Learned estimates of DFT results for possibly hypothetical materials

## P4/mmm TiAl(001) on P4/nmm ThOSe(001), fit 2
ML-r2SCAN+rVV10 with HSE06 band edges results
remark: this method failed a lab check
hole barrier: 1.61 eV

## cubic ThN(100) on a β-Lu$_{2}$Si$_{2}$O$_{7}$(110) substrate
ML-r2SCAN+rVV10 with HSE06 band edges results
remark: this method failed a lab check
hole barrier: 5.51 eV

## fcc Ag(100) on a tetragonal AgGaSe$_{2}$(110) substrate
ML-r2SCAN+rVV10 with HSE06 band edges results
remark: this method failed a lab check
hole barrier: 1.03 eV

## P-6m2 MoP(10-10) on Pnma MoO3(100)
ML-r2SCAN+rVV10 with HSE06 band edges results
remark: this method failed a lab check
hole barrier: 2.97 eV

## MAX-phase V$_{2}$GaC(0001) on a cubic Rb$_{2}$TeCl$_{6}$(111) substrate
ML-r2SCAN+rVV10 with HSE06 band edges results
remark: this method failed a lab check
hole barrier: 2.23 eV

## tetragonal CoGa$_{3}$(001) on a cubic SrCl$_{2}$(111) substrate
ML-r2SCAN+rVV10 with HSE06 band edges results
remark: this method failed a lab check
hole barrier: 4.07 eV

## α-Ti$_{2}$Se(100) on an orthorhombic BaZnOS(010) substrate
ML-r2SCAN+rVV10 with HSE06 band edges results
remark: this method failed a lab check
hole barrier: 2.96 eV

## rock-salt ThP(100) on a zircon-type HfSiO$_{4}$(101) substrate
ML-r2SCAN+rVV10 with HSE06 band edges results
remark: this method failed a lab check
hole barrier: 4.81 eV

## trigonal TiSe$_{2}$(0001) on a hexagonal Sc$_{2}$O$_{2}$S(0001) substrate
ML-r2SCAN+rVV10 with HSE06 band edges results
remark: this method failed a lab check
hole barrier: 0.57 eV

## Fm-3m Ag(111) on Fm-3m CdO(100)
ML-r2SCAN+rVV10 with HSE06 band edges results
remark: this method failed a lab check
hole barrier: 1.68 eV

## hexagonal ZrNi$_{3}$(10$\bar{1}$0) on a monoclinic BiSe$_{2}$(100) substrate
ML-r2SCAN+rVV10 with HSE06 band edges results
remark: this method failed a lab check
hole barrier: 0.49 eV

## P63/mmc Lu(10-10) on I-4 Hg2GeSe4(001)
ML-r2SCAN+rVV10 with HSE06 band edges results
remark: this method failed a lab check
hole barrier: 0.94 eV

## R3m NiS(02-21) on Pm-3m SrTiO3(110)
ML-r2SCAN+rVV10 with HSE06 band edges results
remark: this method failed a lab check
hole barrier: 2.76 eV

## orthorhombic Co$_{2}$Si(101) on a rhombohedral Bi$_{2}$Se$_{3}$(0001) substrate
ML-r2SCAN+rVV10 with HSE06 band edges results
remark: this method failed a lab check
hole barrier: 0.84 eV

## orthorhombic Ni$_{3}$B(011) on an orthorhombic ZnSiN$_{2}$(010) substrate
ML-r2SCAN+rVV10 with HSE06 band edges results
remark: this method failed a lab check
hole barrier: 2.44 eV

## Im-3m Ir3Ge7(110) on P-3m1 La2O3(0001)
ML-r2SCAN+rVV10 with HSE06 band edges results
remark: this method failed a lab check
hole barrier: 2.94 eV

## tetragonal CuAl$_{2}$(101) on a rock-salt MgO(100) substrate, lattice match 2
ML-r2SCAN+rVV10 with HSE06 band edges results
remark: this method failed a lab check
hole barrier: 3.82 eV

## Fm-3m LaS(100) on Pmc21 AlGaN2(100) [wurtzite (11-20)]
ML-r2SCAN+rVV10 with HSE06 band edges results
remark: this method failed a lab check
hole barrier: 2.79 eV

## CsCl-type SmRh(110) on a pyrite-type RuTe$_{2}$(100) substrate
ML-r2SCAN+rVV10 with HSE06 band edges results
remark: this method failed a lab check; 4f levels left out
hole barrier: 1.12 eV

## cubic LaPd$_{3}$(111) on an orthorhombic InS(010) substrate, lattice match 3
ML-r2SCAN+rVV10 with HSE06 band edges results
remark: this method failed a lab check
hole barrier: 1.07 eV

## cubic LaPd$_{3}$(110) on an orthorhombic BaI$_{2}$(100) substrate
ML-r2SCAN+rVV10 with HSE06 band edges results
remark: this method failed a lab check
hole barrier: 2.38 eV

## Fd-3m ZrW2(100) on R-3m GaGeTe(0001)
ML-r2SCAN+rVV10 with HSE06 band edges results
remark: this method failed a lab check
hole barrier: 0.17 eV

## P63/mmc Tm(10-11) on R-3m Bi2GeTe4(0001)
ML-r2SCAN+rVV10 with HSE06 band edges results
remark: this method failed a lab check; 4f levels left out
hole barrier: 0.59 eV

## R32 Ni3S2(10-11) on Fd-3m CoCr2O4(111)
ML-r2SCAN+rVV10 with HSE06 band edges results
remark: this method failed a lab check
hole barrier: 1.81 eV

## cubic ZrMo$_{2}$(111) on a tetragonal Sr$_{3}$SiO$_{5}$(110) substrate
ML-r2SCAN+rVV10 with HSE06 band edges results
remark: this method failed a lab check
hole barrier: 3.34 eV

## P63/mmc Ru(0001) on R-3m RbDyS2(10-11), fit 3
ML-r2SCAN+rVV10 with HSE06 band edges results
remark: this method failed a lab check; 4f levels left out
hole barrier: 2.47 eV

## P213 CoSi(110) on P21/m PbTi3O7(001)
ML-r2SCAN+rVV10 with HSE06 band edges results
remark: this method failed a lab check
hole barrier: 2.47 eV

## hexagonal Ru(10$\bar{1}$0) on a rhombohedral RbHoSe$_{2}$(10$\bar{1}$4) substrate, lattice match 2
ML-r2SCAN+rVV10 with HSE06 band edges results
remark: this method failed a lab check; 4f levels left out
hole barrier: 1.80 eV

## monoclinic CuAl(001) on an anti-bixbyite Mg$_{3}$P$_{2}$(100) substrate
ML-r2SCAN+rVV10 with HSE06 band edges results
remark: this method failed a lab check
hole barrier: 1.57 eV

## Pbcn W2C(010) on P63/mmc SrAgP(10-12)
ML-r2SCAN+rVV10 with HSE06 band edges results
remark: this method failed a lab check
hole barrier: 0.19 eV

## orthorhombic TiGe$_{2}$(010) on a rock-salt NdN(100) substrate
ML-r2SCAN+rVV10 with HSE06 band edges results
remark: this method failed a lab check; 4f levels left out
hole barrier: 0.84 eV

## Fddd TiGe2(001) on Fm-3m HfO2(110)
ML-r2SCAN+rVV10 with HSE06 band edges results
remark: this method failed a lab check
hole barrier: 3.78 eV